Approximate values from a learned model for possibly hypothetical materials (not first-principles results)

With ML-DFT-r2SCAN, we obtain for monoclinic Ni2La5 (space group C2/c) a μ0M of 0.036 T.
With ML-DFT-r2SCAN, we obtain for tetragonal La3Au2In (space group P4/mmm) a width of the photon-energy range with hyperbolic dispersion of 0.000 eV.
Calculations on orthorhombic MgGaCrO4 (space group Imma) with ML-DFT-r2SCAN yield a density ρ of 4.84 g/cm^3.
With ML-DFT-r2SCAN, we obtain for tetragonal HgNi(SeCN)4 (space group I-4) a predicted change in the smallest direct energy gap per unit volumetric strain of 0.86 eV.
Calculations on Rb2Ge(BO3)2 (space group R-3m) with ML-r2SCAN+SOC yield a VB spin-splitting coefficient α of 0.0000 eV Å.
With ML-r2SCAN+rVV10, we obtain for orthorhombic K3TaTe2Se2 (space group Pnma) a predicted smallest direct band-gap energy Eg,dir of 2.01 eV.
Calculations on rhombohedral Ag3Zr3S8 (space group R-3m) with ML-DFT-r2SCAN yield a solar absorptance of an opaque sample of 71.5 %.
With ML-DFT-r2SCAN, we obtain for rhombohedral RbZn4As3 (space group R32) a hole polaron effective mass of 0.56 m0.
With ML-DFT-r2SCAN, we obtain for trigonal Ho2Rh3Ga (space group P-3m1) an unscreened intraband plasma energy of 2.78 eV.
Calculations on Ga3SiCN3 (space group P3m1) with ML-r2SCAN+rVV10 yield an elastic stiffness constant C44 of 119.6 GPa.
With ML-DFT-r2SCAN, we obtain for tetragonal BaAgIr2Sn (space group I4mm) a reflectance (λ = 550 nm) of 49.8 %.
Calculations on Cs3IBr2 (space group P-3m1) with ML-r2SCAN+rVV10 yield a volume per atom of 49.5 Å3/atom.
Calculations on orthorhombic Nb2V2AuC3 (space group Pmmm) with ML-DFT-r2SCAN yield a maximum on-site magnetic moment of 0.60 μ_B.
With ML-r2SCAN+SOC, we obtain for monoclinic CaCdI4 (space group C2/m) a valence-band spin splitting of 0.00 meV.
Calculations on monoclinic InSbSe (space group P21/m) with ML-DFT-HSE06 yield a predicted band-gap energy (incl. SOC) of 0.83 eV.
With ML-DFT-r2SCAN, we obtain for orthorhombic Zr2Ni2Al (space group Cmmm) a solar absorptance of an opaque sample of 40.7 %.